A machine-learned model estimated all of the following values to approximate the stated functional; they are not calculations or measurements. Some random noise has been added.

As for one Co atom in an interstitial position where NiSi meets SiGe(110) (remark: an idealized interface), the dopant segregation energy with ML-r²SCAN comes out at -2.2 eV.
Result for a single Sb atom replacing Si at the interface that SiGe(100) forms with GdSi (remark: an idealized interface), ML-r²SCAN level, solute segregation energy (energy with the dopant at its preferred interface site less that with it in the semiconductor): -2.58 eV.
Based on ML-r2SCAN+rVV10, the work of separation for Pb(111)/B-terminated VB₂(0001) (aluminium diboride structure) with N at 4.3 atoms per nm² between film and substrate (remark: this method has passed no lab check, and failed one on pairs that react) is estimated at 1.2 J/m^2.
Turning to a substitutional Sb atom at the interface of IrO₂ (rutile type) on Si(111) (remark: an idealized interface), the ML-r²SCAN segregation energy (negative when the best interface site is more stable than a site inside the semiconductor) amounts to -2.4 eV.
Entry for H on O's site next to interstitial Pt in anatase TiO2 (I41/amd): ML-HSE06 binding energy (positive if they attract) (between neutral defects) = about 3.1 eV.
The ML-r²SCAN data give the interfacial segregation energy (energy at the preferred interface site, taking the semiconductor interior as zero) for a single C interstitial at an interface site in the TaYO₄/Si(100) stack (remark: an idealized interface; a learned potential made the glass) as about -1.0 eV.
We report the ML-HSE06 Eb for neutral defects (energy cost of separating the pair) for the Zr–N complex (Zr_i–N_As) in cubic AsB as about 2.8 eV.
The ML-r²SCAN prediction for the interfacial work of separation (both surfaces relaxed, impurity retained by the one that binds it more strongly) of an interface holding 0.38 ML of S between Rh(001) and ScPO₄(100) (zircon structure) (remark: not checked against measurements) is 0.1 J/m^2.
Next is a boron atom occupying a silicon lattice site next to a sodium atom occupying a silicon lattice site in zincblende Si0.5Ge0.5 (ordered mixed crystal), where ML-HSE06 puts the association energy (neutral defects, positive means attraction) at 0.97 eV.
According to ML-r2SCAN+rVV10, the work of separation (relaxed separated slabs minus the joined interface, per unit area, with the impurity on its preferred side) for the Ir(111)/SrO(110) (rock salt structure) boundary decorated with 1/3 ML of B (remark: this method failed a lab check: a work of adhesion's change between two substrates) equals 3.0 J/m^2.
Q: What is the ML-r²SCAN work of separation (relaxed, with the impurity staying on whichever surface gives the lower energy) for an overlayer of Cd(0001) on CoSi(110) (FeSi structure) with Zr at a dose of 3.7e14 cm^-2 at the buried interface (remark: not checked against measurements)? A: 1.44 J/m^2.
The E_b for neutral pair from neutral constituents (energy cost of separating the pair) for interstitial Zr neighboring interstitial W (Zr_i–W_i) in CuAu-type In0.5Ga0.5As (ordered arrangement of the alloy atoms), according to ML-HSE06, is about 1.6 eV.
Density functional theory with ML-r²SCAN puts the best-site segregation energy (interface minus semiconductor interior) for an extra Cu atom between lattice sites at the boundary between Si(111) and a film of ScSi (remark: an idealized interface) at -1.3 eV.
The ML-r2SCAN+rVV10 data give the separation energy per unit area (after relaxation, impurity kept on the side that minimizes the energy) for K(110)/Ti-terminated Ti₂AlN(0001) (211 MAX structure) with F at an areal density of 9.6 nm^-2 between film and substrate (remark: this method has passed no lab check, and failed one on pairs that react) as 0.8 J/m^2.
For a Pd substitutional paired with the Ni interstitial in diamond cubic Si, ML-HSE06 gives the pairing energy for neutral pair from neutral constituents (> 0 is attractive) as 1.76 eV.
This section concerns the Ta-Co pair (Ta_i–Co_Sc) in cubic scandium sesquioxide, whose binding energy (positive if they attract) (between neutral defects) in ML-HSE06 is 4.39 eV.
